ML estimates

When bilayer CoPS4 is calculated with ML-r2SCAN+rVV10 (remark: this method failed a lab check), the interfacial work of separation is 0.264 J m⁻².
We ran ML-r2SCAN+rVV10 on a bilayer of RhOCl (remark: this method failed a lab check) and found that its interfacial work of separation is 0.265 J m⁻².
When a bilayer of NbF4 is calculated with ML-r2SCAN+rVV10 (remark: this method failed a lab check), the interfacial work of separation is 0.428 J m⁻².
We ran ML-r2SCAN+rVV10 on bilayer As2S3 (space group 2) (remark: this method failed a lab check) and found that its interfacial work of separation is 0.261 J m⁻².